Predictions of a model fitted to DFT for known or invented materials (not first-principles results).

At the ML-r2SCAN+rVV10 level, Zr as a dilute alloying solute in rhombohedral bismuth (R-3m) shows a solution energy relative to the elemental solute of 0.82 eV.
At the ML-DFT (r2SCAN) level, P as a dilute alloying solute in cubic scandium (Im-3m) shows a solution energy relative to the elemental solute of -2.37 eV.